Task: estimate the ML-DFT-r2SCAN result for Ta2Ti7InPt [Pm-3, no. 200].
Answer: visible light transmittance of a 10 nm film 20.8 %

Q: What does ML-DFT-r2SCAN give for V2Fe2C3 [C2/m]?
A: The visible light transmittance of a 10 nm film is 22.0 %.

Task: estimate the ML-DFT-r2SCAN result for Ni13Si3 [Im-3m, no. 229].
Answer: visible light transmittance of a 10 nm film 21.4 %

Task: estimate the ML-r2SCAN+rVV10 result for La2AgAs [Cmcm, no. 63].
Answer: visible light transmittance of a 10 nm film 41.7 %

Task: estimate the ML-DFT-r2SCAN result for Sr2Pt4Al3Ge [P-4m2, no. 115].
Answer: visible light transmittance of a 10 nm film 33.0 %

Task: estimate the ML-DFT-r2SCAN result for BaPdYGe2 [P4/nmm, no. 129].
Answer: visible light transmittance of a 10 nm film 36.0 %

Task: estimate the ML-r2SCAN+rVV10 result for Ir2InTe3 [P-3m1, no. 164].
Answer: visible light transmittance of a 10 nm film 26.5 %

Task: estimate the ML-DFT-r2SCAN result for V2GaPt [Pmm2, no. 25].
Answer: visible light transmittance of a 10 nm film 16.7 %

Task: estimate the ML-DFT-r2SCAN result for Ca4Be4Al3InRu2 [P63/mmc, no. 194].
Answer: visible light transmittance of a 10 nm film 30.6 %

Task: estimate the ML-r2SCAN+rVV10 result for YbIn3Bi2 [C2/m, no. 12].
Answer: visible light transmittance of a 10 nm film 14.9 %

Task: estimate the ML-DFT-r2SCAN result for Zr24Zn3Co2Mo28 [I4/mmm, no. 139].
Answer: visible light transmittance of a 10 nm film 18.7 %

Task: estimate the ML-DFT-r2SCAN result for Pa2Cr9Cu7Au3 [P-4m2].
Answer: visible light transmittance of a 10 nm film 19.8 %

Task: estimate the ML-DFT-r2SCAN result for Te2PtIrAl4 [Pmm2].
Answer: visible light transmittance of a 10 nm film 41.1 %

Q: What does ML-DFT-r2SCAN give for PdAl3 [P21/m, no. 11]?
A: The visible light transmittance of a 10 nm film is 15.3 %.

Q: What does ML-DFT-r2SCAN give for NiPd2GaSi2 [Pmc21, no. 26]?
A: The visible light transmittance of a 10 nm film is 22.5 %.

Task: estimate the ML-DFT-r2SCAN result for WHg7As16 [P1, no. 1].
Answer: visible light transmittance of a 10 nm film 25.0 %